formula & method & remark & hole barrier from the first layer into the second [eV] \\
\hline
In0.0625Al0.25Ga0.6875As/In0.75Ga0.25P on GaSb(001) & ML-HSE06 + SOC & this method failed a lab check & 0.3 \\